Machine-learning estimates, not calculations

We ran ML-estimated r2SCAN+rVV10 on orthorhombic PtF4 (010) covered by rhombohedral La4Ti3O12 (0001) and found that its interfacial work of separation is 1.39 J/m².